# Predictions of a model fitted to DFT for materials that may not exist

AgGa6S9 (space group C2/m), neutral Ag vacancy, Ag-rich
functional: ML-r2SCAN+rVV10
ΔE$_f$: -0.03 eV

In$_2$LaSr$_3$ (space group Pmc2$_1$, No. 26), neutral vacancy on the Sr sublattice, Sr-rich
functional: ML-r²SCAN
ΔE$_f$: 1.55 eV

Ti$_3$Se (space group P4$_2$/n, No. 86), neutral vacancy on the Se sublattice, Se-rich
functional: ML-r²SCAN
ΔE$_f$: 4.43 eV

ordered ZnGe$_{0.5}$Si$_{0.5}$P$_2$ (space group I$\bar{4}$, No. 82), neutral vacancy on the P sublattice, P-rich
functional: ML-r²SCAN
ΔE$_f$: 2.84 eV

Sr$_3$In$_2$P$_4$O$_{16}$ (space group P2$_1$/c, No. 14), neutral vacancy on the O sublattice, O-rich
functional: ML-HSE
ΔE$_f$: 4.46 eV

In$_7$BN$_8$ (space group Cm, No. 8), neutral vacancy on the B sublattice, B-rich
functional: ML-r²SCAN
ΔE$_f$: 5.36 eV

Ga$_3$RuGd (space group Pm$\bar{3}$m, No. 221), neutral vacancy on the Gd sublattice, Gd-rich
functional: ML-r²SCAN
ΔE$_f$: 3.14 eV

TiIrSb (space group F-43m), neutral Ir vacancy, Ir-rich
functional: ML-r²SCAN
ΔE$_f$: 3.57 eV

Ta$_3$GaN$_6$ (space group P2$_1$/m, No. 11), neutral vacancy on the Ta sublattice, Ta-rich
functional: ML-r²SCAN
ΔE$_f$: 8.21 eV

SrZnNi(PO4)2 (space group P-1), neutral O vacancy, O-rich
functional: ML-r2SCAN+U
ΔE$_f$: 4.72 eV

CaPdAuSi2 (space group I-4m2), neutral Ca vacancy, Ca-rich
functional: ML-r²SCAN
ΔE$_f$: 3.84 eV

Au$_2$Sr$_3$As$_2$ (space group P$\bar{3}$m1, No. 164), neutral vacancy on the As sublattice, As-rich
functional: ML-r²SCAN
ΔE$_f$: 2.61 eV

AlIr$_2$YCa (space group Imm2, No. 44), neutral vacancy on the Ir sublattice, Ir-rich
functional: ML-r²SCAN
ΔE$_f$: 2.40 eV

CoNi$_5$S$_8$ (space group F$\bar{4}$3m, No. 216), neutral vacancy on the S sublattice, S-rich
functional: ML-r²SCAN
ΔE$_f$: 1.85 eV

Cr$_4$V$_4$B$_5$ (space group P222, No. 16), neutral vacancy on the B sublattice, B-rich
functional: ML-r²SCAN
ΔE$_f$: 2.82 eV

In$_5$RbS$_8$ (space group C2/m, No. 12), neutral vacancy on the S sublattice, S-rich
functional: ML-r2SCAN+rVV10
ΔE$_f$: 2.25 eV

ordered TaCoNiGe$_{0.25}$Si$_{0.75}$ (space group P4mm, No. 99), neutral vacancy on the Co sublattice, Co-rich
functional: ML-r²SCAN
ΔE$_f$: 0.75 eV

Ba2SiO4 (space group Pnma), neutral Ba vacancy, Ba-rich
functional: ML-r²SCAN
ΔE$_f$: 9.42 eV

Bi2Ni2O5 (space group C2/c), neutral Ni vacancy, Ni-rich
functional: ML-r2SCAN+U
ΔE$_f$: 3.10 eV

GaFeNb (space group Imma, No. 74), neutral vacancy on the Nb sublattice, Nb-rich
functional: ML-r²SCAN
ΔE$_f$: 2.74 eV

Mg$_7$ZrC$_8$ (space group Fm$\bar{3}$m, No. 225), neutral vacancy on the Zr sublattice, Zr-rich
functional: ML-r²SCAN
ΔE$_f$: 5.66 eV

ZnRh$_3$Sm$_2$ (space group R$\bar{3}$m, No. 166), neutral vacancy on the Rh sublattice, Rh-rich
functional: ML-r²SCAN
ΔE$_f$: 2.05 eV

BiGdO$_3$ (space group Pnma, No. 62), neutral vacancy on the O sublattice, O-rich
functional: ML-r2SCAN+U
ΔE$_f$: 4.24 eV

Ta4N (space group P-421m), neutral N vacancy, N-rich
functional: ML-r²SCAN
ΔE$_f$: 3.47 eV